Machine-learning estimates, not calculations

When Nb5Ge3(110) deposited on WC(10-10) is calculated with surrogate r²SCAN+rVV10, the work of interfacial separation is 4.51 J/m2.
We ran surrogate r²SCAN+rVV10 on PdSi(111) deposited on VN(100) and found that its work of interfacial separation is 1.42 J/m2.
When Ag2F(01-11) deposited on YGa2(0001) is calculated with surrogate r²SCAN+rVV10, the work of interfacial separation is 3.31 J/m2.
When Ta4AlC3(0001) deposited on Pt3Ge(211) is calculated with surrogate r²SCAN+rVV10, the work of interfacial separation is 4.98 J/m2.
We ran surrogate r²SCAN+rVV10 on K2PtCl4(001) deposited on CaMoO4(101) and found that its work of interfacial separation is 0.48 J/m2.
When TiGa3(112) deposited on hexagonal BN(0001) is calculated with surrogate r²SCAN+rVV10 (remark: this method failed a lab check: work of separation), the work of interfacial separation is 0.29 J/m2.
When NiSb(0001) deposited on GaAs(111)A is calculated with surrogate r²SCAN+rVV10 (remark: this method failed a lab check: work of separation), the work of interfacial separation is 2.32 J/m2.
When ThSe(100) deposited on tetragonal BaTiO3(110) is calculated with surrogate r²SCAN+rVV10 (remark: this method failed a lab check: work of separation), the work of interfacial separation is 1.6 J/m2.